Estimated by a model fitted to DFT

compound & functional & remark & work of separation [J/m²] \\
\hline
CuAl(11$\bar{2}$) with a PdAs$_{2}$(110) overlayer & ML-r²SCAN+rVV10 & - & 2 \\
CaAl$_{4}$O$_{7}$(110) with a Sr$_{2}$NI(0001) overlayer & ML-r²SCAN+rVV10 & - & 0.4 \\
I4/mmm TiAl3(001) on Cc Cu2GeSe3(010) & ML-r²SCAN+rVV10 & this method failed a lab check: work of separation & 2.1 \\
Sr(111) on YB2(10−11) (aluminium diboride structure) & ML-r²SCAN+rVV10 & this method has passed no lab check, and failed one on pairs that react & 1.4 \\
hexagonal BN(0001) with a hexagonal Co(10$\bar{1}$1) overlayer & ML-r²SCAN+rVV10 & this method failed a lab check: work of separation & 0.4 \\
MoO$_{2}$(100)/Pt(001) interface & ML-r²SCAN+rVV10 & this method has passed no lab check, and failed one on pairs that react & 2 \\
Pd$_{3}$Te$_{2}$(010) with a FePd(101) overlayer & ML-r²SCAN+rVV10 & - & 2.3 \\
HfPdSn(100) with a Cu(111) overlayer & ML-r²SCAN+rVV10 & this method failed a lab check: work of separation & 2.5 \\
Fm-3m Pt(100) on Fm-3m Fe3Al(100) & ML-r²SCAN+rVV10 & - & 6.2 \\
Pnma Cr3C(010) on Pnma YAlO3(110) & ML-r²SCAN+rVV10 & this method failed a lab check: work of separation & 2.5 \\
BaSnO$_{3}$(110) with a ZnGeAs$_{2}$(101) overlayer & ML-r²SCAN+rVV10 & - & 0.9 \\
Pd$_{2}$Ge(10$\bar{1}$0) with a LaCu$_{2}$(10$\bar{1}$1) overlayer & ML-r²SCAN+rVV10 & - & 2.6 \\
Mo$_{3}$Ga(110) with a TiAl$_{3}$(101) overlayer & ML-r²SCAN+rVV10 & - & 4.7 \\
NdHg(110) with a Mo(111) overlayer & ML-r²SCAN+rVV10 & - & 3 \\
Si(100) with an YIr$_{2}$(100) overlayer & ML-r²SCAN+rVV10 & this method failed a lab check: work of separation & 4.8 \\
MgRh$_{2}$O$_{4}$(100) with a NiO(100) overlayer & ML-r²SCAN+rVV10 & - & 1.7 \\
Cmcm CrB(010) on P63/mmc Ti3Al(0001) & ML-r²SCAN+rVV10 & - & 5.1 \\
Fe$_{3}$O$_{4}$(110) with a BaMoO$_{3}$(110) overlayer & ML-r²SCAN+rVV10 & - & 2.9 \\
HoMg(100) with a Mo(110) overlayer & ML-r²SCAN+rVV10 & - & 3.1 \\
BaZnF$_{4}$(010) with a TaS$_{2}$(0001) overlayer & ML-r²SCAN+rVV10 & this method failed a lab check: work of separation & 0.3 \\
Na$_{2}$Te(111) with a SrO(100) overlayer & ML-r²SCAN+rVV10 & - & 0.5 \\
NbSi$_{2}$(0001)/K(110) interface & ML-r²SCAN+rVV10 & this method has passed no lab check, and failed one on pairs that react & 0.9 \\
Hf(0001) with an Ir(100) overlayer & ML-r²SCAN+rVV10 & - & 7 \\
Sn(100) with a V$_{3}$B$_{4}$(110) overlayer & ML-r²SCAN+rVV10 & - & 2.4 \\